* Na₃Zn₄Co₂SbO₁₂ (Cmc2₁): ML-r2SCAN+U hole mass 6.1 m_e
* BaAg₂SiS₄ (I222): ML-r2SCAN+rVV10 hole mass 0.49 m_e